All values below are estimates from a machine-learned model of what the named method would give, not calculations or measurements. Some random noise has been added.

We report the surrogate HSE06 defect-pair binding energy for an interstitial Fe atom with one Au atom in an interstitial position as its nearest neighbour in 3C-SiC (remark: all defects neutral) as 2.3 eV.
Applied to the Zr interstitial added to a vacant site bordered by four C in substitutional positions in Ge (remark: all defects neutral), surrogate HSE06 gives the binding energy of the added interstitial as 5.98 eV.
This section concerns the Cr(110)/YAlO3(001) (orthorhombic perovskite structure) boundary decorated with 0.75 ML of H (remark: not checked against measurements), whose relaxed work of adhesion in surrogate r2SCAN is 1.2 J/m2.
Going by surrogate r2SCAN, the bulk-to-interface segregation energy for the Lu5Si3 (relaxed from COD 7222809)/Si(001) heterointerface hosting W at an interstitial site (remark: an idealized interface) should be -2.87 eV.
Using surrogate HSE06, we find that the binding energy (neutral pair relative to its separate neutral parts, positive if bound) for the Nb_Ga substitutional defect adjacent to an interstitial Ag atom in GaP (F-43m) is about 1.1 eV.
Surrogate HSE06 puts the incremental interstitial binding energy for the complex formed when the Co interstitial joins a complex of one vacancy and four As on adjoining lattice sites in Ge (Fd-3m) (remark: all defects neutral) at 2.4 eV.
The short answer is that the surrogate r2SCAN work of separation (relaxed, with the impurity staying on whichever surface gives the lower energy) for an overlayer of Sn(100) on B-ended HfB2(0001) (aluminium diboride structure) with 2.9e14 atoms/cm² of F at the buried interface (remark: not checked against measurements) is 1.1 J/m2.
This section concerns the O interstitial adjacent to a single Na atom replacing Si in SiGe (F-43m) (remark: all defects neutral), whose pairwise binding energy in surrogate HSE06 is 1.67 eV.
In the surrogate HSE06 description of Pt substituting for Si in the first coordination shell of Y occupying one Si site in SiGe, ordered as zinc blende (the real alloy is random), the binding energy (cost of moving the two defects far apart, all species neutral) is 1.4 eV.
The complex binding energy (sum of the two neutral formation energies minus that of the neutral pair) that surrogate HSE06 assigns to substitutional La on the Ge site paired with a vacancy left by a missing Ge atom at nearest-neighbour distance in GeO2 (P3121) is 4.13 eV.
